Calculated results with some random noise added

When a single N interstitial as a nearest neighbour of a single Si atom replacing Hf in m-HfO2 is calculated with approximate HSE06 (remark: N_i can rearrange into a lower defect), the binding energy when E_F lies at mid-gap is 1.83 eV.